Estimated by a model fitted to DFT

diamond cubic silicon (Fd-3m), C–Si complex (C_Si–Si_i) | ML-estimated DFT-HSE06 | binding energy (positive if they attract) (Fermi level at mid-gap): 1.22 eV
h-boron nitride (P6_3/mmc), C–In complex (C_N–In_B) | surrogate DFT-HSE06 (remark: shallow levels aren't counted) | transition level below conduction band (+1/0): 4.56 eV
zinc-blende GaP (F-43m), Cl on P's site next to a vacancy of Ga | ML-predicted DFT-HSE06 | binding energy (positive if they attract) (between neutral defects): 4.32 eV
GeO2 (germanium dioxide) (P4_2/mnm), diffusion of interstitial Cd, rutile, charge state +2 | ML-predicted DFT-r2SCAN | migration barrier: 0.25 eV
β-Si3N4 (P63/m), vacancy of N next to a vacancy of Si | ML-predicted DFT-HSE06 (remark: shallow levels aren't counted) | transition level above valence band (+2/+1): 0.53 eV
α-quartz silica (P3_221), Hf–Na complex (Hf_Si–Na_Si) | estimated DFT-HSE06 | binding energy (positive if they attract) (between neutral defects): 1.21 eV
C (Fd-3m), As on C's site next to Se on C's site | estimated DFT-HSE06 | binding energy (positive if they attract) (As_C(0) + Se_C(0) → As_C–Se_C(0)): 1.46 eV
HfO2 (P21/c), N migration by the vacancy mechanism, monoclinic, on O's site, paired with a vacancy of O, charge -1 | ML-estimated DFT-HSE06 | migration barrier: 3.17 eV
3C-silicon carbide, Sb–N complex (Sb_Si–N_i) | ML-estimated DFT-HSE06 (remark: shallow levels aren't counted) | transition level above valence band (+2/+1): 0.46 eV
HfSiO4 (I41/amd), Mg on Hf's site next to Mg on Hf's site | estimated DFT-HSE06 (remark: shallow levels aren't counted) | transition level above valence band (-3/-4): 2.16 eV
BeO (P63mc), P migration by the vacancy mechanism, wurtzite, on O's site, paired with a vacancy of O, charge +1 | ML-DFT-r2SCAN | migration barrier: 3 eV
Sc2O3 (scandium oxide) (Ia-3), diffusion of interstitial Cu, bixbyite, charge state 0 | ML-DFT-r2SCAN | migration barrier: 0.76 eV
bixbyite indium oxide, Ni–Li complex (Ni_In–Li_i) | ML-predicted DFT-HSE06 | binding energy (positive if they attract) (Ni_In(+1) + Li_i(+1) → Ni_In–Li_i(+2)): -0.13 eV
rutile TiO2 (P42/mnm), As on O's site next to Y on Ti's site | estimated DFT-HSE06 (remark: shallow levels aren't counted) | transition level above valence band (0/-1): 2.09 eV
wurtzite GaN (P63mc), Si on N's site next to interstitial Cr | surrogate DFT-HSE06 (remark: shallow levels aren't counted) | transition level below conduction band (+1/0): 0.73 eV
germanium-I, Cl–O complex (Cl_Ge–O_Ge) | ML-predicted DFT-HSE06 (remark: shallow levels aren't counted) | transition level above valence band (+1/0): 0.64 eV